{"formula": "Zn3TeSe2", "sg": "P-42m", "xc": "ML-GW (G0W0 from r²SCAN)", "predicted E_gap [eV]": 2.4}
{"formula": "HfO2", "sg": "Pbcn", "case": "interstitial H", "xc": "ML-HSE", "remark": "further charges may be stable", "(+/0) donor level above the valence band [eV]": 4.6}
{"formula": "film of strontium(111) on beryllium aluminate (101)", "xc": "ML-r²SCAN+rVV10 with HSE06 band edges", "n-type SBH [eV]": 3.3}
{"formula": "BNiRhPt (010) surface", "sg": "Pmmm", "xc": "ML-r²SCAN", "workfunction [eV]": 4.9}
{"formula": "Ba5Sr5Hf2Zr3O20", "sg": "Cm", "case": "at 300 K", "xc": "ML-r²SCAN", "isotope-pure lattice thermal conductivity (LTC) [W/m·K]": 1.8}
{"formula": "a-Al2O3 with an IrW overlayer", "xc": "ML-r²SCAN", "remark": "a learned potential made the glass; this method failed a lab check", "effective work function [eV]": 4.5}
{"formula": "RhSnS", "sg": "P21/c", "case": "Cl on S's site", "xc": "ML-HSE", "remark": "further charges may be stable", "(0/-) acceptor level above the valence band [eV]": 0.4}
{"formula": "In0.0625Al0.9375P/In0.4375Ga0.5625P on GaAs(001)", "xc": "ML-HSE06 + spin-orbit coupling", "remark": "this method failed a lab check", "valence band step from the second layer to the first layer [eV]": -0.4}
{"formula": "Rb3K4O2I3", "sg": "Immm", "xc": "ML-r²SCAN+rVV10", "predicted E_gap [eV]": 1.4}
{"formula": "a-HfO2 with a Zn3Mo overlayer, with 4.5 O/nm² at the interface", "xc": "ML-r²SCAN", "remark": "a learned potential made the glass", "work of adhesion Wad for rigid separation [J m⁻²]": 2.6}
{"formula": "ordered Tm6MgSe5.5S4.5", "sg": "I41/acd", "xc": "ML-HSE", "remark": "4f levels left out", "predicted E_gap [eV]": 2.1}
{"formula": "Mn5Cu5O4", "sg": "C2/c", "case": "single O ↔ Mn site swap, charge: 0", "xc": "ML-r²SCAN", "site-exchange energy for two neighboring atoms [eV]": 3.7}